Estimated by a model fitted to DFT

According to ML-r2SCAN+rVV10, Pm-3m HoMg(110) on Pm-3m LaPd3(111) has a work of separation of 2.5 J/m².
At the ML-r2SCAN+rVV10 level, SnS2(0001) (P-3m1)/SiC(110) (F-43m) shows a work of separation of 0.9 J/m².
According to ML-r2SCAN+rVV10, NbSe2(0001) (P63/mmc)/YNi2(100) (Fd-3m) has a work of separation of 2.2 J/m².
According to ML-r2SCAN+rVV10, LaGa2(10-12) (P6/mmm)/Mo(100) (Im-3m) has a work of separation of 3.8 J/m².
According to ML-r2SCAN+rVV10, TaS2(0001) (P63/mmc)/CuS2(100) (Pa-3) has a work of separation of 0.3 J/m².
At the ML-r2SCAN+rVV10 level, Er(10-11) (P63/mmc)/Cr3C2(100) (Pnma) shows a work of separation of 3.8 J/m².
At the ML-r2SCAN+rVV10 level, Ta2Se(001) (P4/nmm)/Ag2BaGeS4(001) (I-42m) (remark: this method failed a lab check: work of separation) shows a work of separation of 0.4 J/m².
At the ML-r2SCAN+rVV10 level, Ba3MgNb2O9(10-12) (P-3m1)/Ga2O3(100) (C2/m) shows a work of separation of 1 J/m².